Estimated by a model fitted to DFT

| crystal | functional | remark | work of separation [J/m²] |
|---|---|---|---|
| P63/mmc Ti(0001) on P63/mmc Be(10-10) | surrogate r2SCAN+rVV10 | - | 4.26 |
| film of Cu3Al (100) on Se (10-10) | surrogate r2SCAN+rVV10 | this method failed a lab check: work of separation | 1.26 |